Values estimated by a neural network for real and hypothetical materials

Within ML-r2SCAN, the MoNi$_3$/Si(111) contact is found to have an areal energy density of the interface of -0.55 J/m2.
Within ML-r2SCAN, the Cr/AlGaN$_2$(10$\bar{1}$0) contact is found to have an areal energy density of the interface of 2.52 J/m2.
Within ML-r2SCAN, the TiNi$_2$Ga/AlSb(110) contact is found to have an areal energy density of the interface of 0.68 J/m2.
Within ML-r2SCAN, the W$_5$Si$_3$/6H-SiC(000$\bar{1}$) contact is found to have an areal energy density of the interface of 2.25 J/m2.
the ZrRuSi/GaAs(100) contact was studied in ML-r2SCAN, where its areal energy density of the interface equals 0.69 J/m2.
the NiGe/Cd$_2$SeTe(110) contact was studied in ML-r2SCAN, where its areal energy density of the interface equals 1.10 J/m2.
Within ML-r2SCAN, the ZrN/Si(100) contact, with Au segregation is found to have an areal energy density of the interface of 1.47 J/m2.
Within ML-r2SCAN, MoNi3 on β-Ga2O3(-201) is found to have an areal energy density of the interface of 2.06 J/m2.
the BaSi$_6$/AlN(000$\bar{1}$) contact was studied in ML-r2SCAN, where its areal energy density of the interface equals 1.14 J/m2.
the YRh$_5$/BeTe(001) contact was studied in ML-r2SCAN, where its areal energy density of the interface equals -0.54 J/m2.
Within ML-r2SCAN, the NbPt$_2$/ZnS(110) contact is found to have an areal energy density of the interface of 1.50 J/m2.
the VSn$_2$/InGaAs$_2$(001) contact was studied in ML-r2SCAN, where its areal energy density of the interface equals 0.68 J/m2.
Nb3Ir on AlP(001) was studied in ML-r2SCAN, where its areal energy density of the interface equals 1.01 J/m2.
the PdH/InAlP$_2$(110) contact was studied in ML-r2SCAN, where its areal energy density of the interface equals -0.34 J/m2.
Within ML-r2SCAN, the La$_5$Si$_3$/ZnO(000$\bar{1}$) contact is found to have an areal energy density of the interface of -4.34 J/m2.
the Hf$_3$Rh$_5$/AlAs(001) contact was studied in ML-r2SCAN, where its areal energy density of the interface equals 0.92 J/m2.
Within ML-r2SCAN, ScB12 on InGaAs2(001) is found to have an areal energy density of the interface of 1.54 J/m2.
the ZrZn/BeTe(001) contact was studied in ML-r2SCAN, where its areal energy density of the interface equals 0.35 J/m2.
the HfPd$_3$/Si(111) contact, with In segregation was studied in ML-r2SCAN, where its areal energy density of the interface equals 0.86 J/m2.
the YB$_{12}$/CdSe(10$\bar{1}$0) contact was studied in ML-r2SCAN, where its areal energy density of the interface equals 1.55 J/m2.
Ni3B on GaP(110) was studied in ML-r2SCAN, where its areal energy density of the interface equals 0.84 J/m2.
the Zr$_3$Cu$_4$Si$_2$/AlN(10$\bar{1}$0) contact was studied in ML-r2SCAN, where its areal energy density of the interface equals 1.83 J/m2.
ErZn12 on Ga2AsP(110) was studied in ML-r2SCAN, where its areal energy density of the interface equals 0.73 J/m2.
Within ML-r2SCAN, the ZrCu$_5$/O-terminated diamond(100) contact is found to have an areal energy density of the interface of -3.90 J/m2.